Sr3Ca3Nd2F18 (P4mm) by ML-DFT (r2SCAN) -> total (electronic + ionic) dielectric constant 8.6
K2Cu3O2I (R-3m) by ML-r2SCAN, with HSE06's ε∞ -> total (electronic + ionic) dielectric constant 5.82
CaHfO3 (Pm-3m), Ca migration by the vacancy mechanism, charge: 2, path: the easiest by ML-HSE06 on a learned potential's paths -> diffusion energy barrier 2.06 eV
La2Cu2Tl (P4/mbm) by ML-DFT (r2SCAN) -> room-temperature resistivity 73 micro-ohm cm
H5IO6 (P2_1/c), (1 0 0) surface by ML-DFT (r2SCAN) -> surface formation energy 0.20 J m⁻²
Ag (P63/mmc), dilute Re solute by ML-DFT (r2SCAN) -> solution energy relative to the elemental solute 2.88 eV
Pnnm In4Te3(010) on I-42m Cu2CdSiTe4(110), fit 2 by ML-r2SCAN+rVV10 with HSE06 band edges -> valence band offset Ev(In4Te3) − Ev(Cu2CdSiTe4) 0.49 eV
Ni3B(010) contact to Sb2TeSe2(0001) by ML-r2SCAN+rVV10 with HSE06 band edges (remark: this method failed a lab check) -> Schottky barrier Φn -0.05 eV
amorphous silicon strontium yttrium oxide (Sr/(Si+Sr+Y) = 0.19, Y/(Si+Sr+Y) = 0.15) by ML-r2SCAN+rVV10 (remark: a learned potential made the glass) -> Young's modulus 70 GPa
Ge4As2Te7(0001)/HfS2(0001) heterojunction by ML-r2SCAN+rVV10 with HSE06 band edges -> valence band offset Ev(Ge4As2Te7) − Ev(HfS2) 1.71 eV
Zr10In2Sn3BiSb4 (C2/m) by ML-DFT (r2SCAN) -> unscreened plasma frequency 2.51 eV
Ti2Te (Fd-3m), neutral Te-site vacancy (V_Te), tellurium chemical potential at its upper limit by ML-DFT (r2SCAN) -> formation energy 3.59 eV
C5H9Br3O2 (C2/m) by ML-DFT (r2SCAN) -> total (electronic + ionic) dielectric constant 4.30
AlSb0.8125P0.1875–GaP0.5As0.5 heterointerface grown on InP(001) by ML-HSE06 with spin–orbit coupling (remark: this method failed a lab check) -> conduction band offset Ec(GaAs0.5P0.5) − Ec(AlP0.1875Sb0.8125) -0.36 eV
amorphous lanthanum tellurium oxide (Te/(La+Te) = 0.44) by ML-DFT (r2SCAN) (remark: a learned potential made the glass) -> εs 18.6
CsSc4InGaC11 (P-6m2) by ML-DFT (r2SCAN) -> incompressibility 90 GPa